Estimated by a model fitted to DFT

crystal; theory; work of separation [J/m²]
cubic TaC(100) on CsCl-type TbMg(100); ML-predicted r2SCAN+rVV10; 2.41